Zn₂TeSe (Cm), As substituting for Se (AsSe) | ML-hybrid DFT (HSE06) (remark: further charges may be stable) | Ec − ε(0/1-): 2.0 eV
Al₃InSb₄ (P4̄3m), Sb antisite on the Al site (SbAl) | ML-hybrid DFT (HSE06) (remark: further charges may be stable) | Ec − ε(0/1-): 0.0 eV
TcKO₄ (I4₁/a), Cl substituting for O (ClO) | ML-r2SCAN with HSE06 band edges (remark: further charges may be stable) | Ec − ε(0/1-): 0.2 eV
CaO (Fm-3m), Fe on Ca's site | ML-hybrid DFT (HSE06) (remark: further charges may be stable) | Ec − ε(0/1-): 0.8 eV
Ba2In2O5 (Ima2), N on O's site | ML-r2SCAN with HSE06 band edges (remark: further charges may be stable) | Ec − ε(0/1-): 1.0 eV
SiSe2 (Fdd2), Se on Si's site | ML-DD-RSH-CAM (remark: further charges may be stable) | Ec − ε(0/1-): 1.4 eV
In₃GaP₄ (P4̄3m), P antisite on the Ga site (PGa) | ML-r2SCAN with HSE06 band edges (remark: further charges may be stable) | Ec − ε(0/1-): 0.0 eV
MoOS (P3̄m1), S antisite on the Mo site (SMo) | ML-hybrid DFT (HSE06) (remark: further charges may be stable) | Ec − ε(0/1-): 0.7 eV
CdAc₃NaO₆ (R3̄c), Cd antisite on the Ac site (CdAc) | ML-r2SCAN with HSE06 band edges (remark: further charges may be stable) | Ec − ε(0/1-): 3.2 eV
CaGeO₃ (Pnma), Mg substituting for Ge (MgGe) | ML-r2SCAN with HSE06 band edges (remark: further charges may be stable) | Ec − ε(0/1-): 3.2 eV
Si₃N₄ (P2₁/m), Si antisite on the N site (SiN) | ML-r2SCAN with HSE06 band edges (remark: further charges may be stable) | Ec − ε(0/1-): 1.8 eV
P (Cmce), Sn on P's site | ML-hybrid DFT (HSE06) (remark: further charges may be stable) | Ec − ε(0/1-): 0.4 eV
NbLuO₄ (Cmcm), Mg substituting for Lu (MgLu) | ML-r2SCAN with HSE06 band edges (remark: further charges may be stable) | Ec − ε(0/1-): 4.2 eV
Be8Cd8Sn16SbP31 (P1), P vacancy | ML-DD-RSH-CAM (remark: further charges may be stable) | Ec − ε(0/1-): 0.7 eV
BiAgSCl₂ (Cmcm), C substituting for Bi (CBi) | ML-r2SCAN with HSE06 band edges (remark: further charges may be stable) | Ec − ε(0/1-): 1.5 eV
Mg₂Ca₂GeSi (P4mm), H interstitial (Hᵢ) | ML-r2SCAN with HSE06 band edges (remark: further charges may be stable) | Ec − ε(0/1-): 0.3 eV
InHg₂NaTe₄ (I4̄), Te antisite on the In site (TeIn) | ML-DD-RSH-CAM (remark: further charges may be stable) | Ec − ε(0/1-): 0.3 eV
CdMgTeSe (R3m), Br substituting for Se (BrSe) | ML-hybrid DFT (HSE06) (remark: further charges may be stable) | Ec − ε(0/1-): 0.1 eV
hexagonal tungsten bronze-type AlF₃, Ge substituting for Al (GeAl) | ML-r2SCAN with HSE06 band edges (remark: further charges may be stable) | Ec − ε(0/1-): 3.6 eV
CdSiAsP (Cc), Al substituting for Si (AlSi) | ML-hybrid DFT (HSE06) (remark: further charges may be stable) | Ec − ε(0/1-): 1.8 eV
TmCuS2 (Pnma), Ti on Cu's site | ML-r2SCAN with HSE06 band edges (remark: further charges may be stable; 4f levels left out) | Ec − ε(0/1-): 0.1 eV
AlSb (P6₃mc), Mg substituting for Al (MgAl) | ML-hybrid DFT (HSE06) (remark: further charges may be stable) | Ec − ε(0/1-): 1.6 eV
KRbTa2F12 (R-3), interstitial F | ML-DD-RSH-CAM (remark: further charges may be stable) | Ec − ε(0/1-): 6.3 eV
Mg₂SiO₄ (I4/mmm), missing Si atom (VSi) | ML-hybrid DFT (HSE06) (remark: further charges may be stable) | Ec − ε(0/1-): 5.0 eV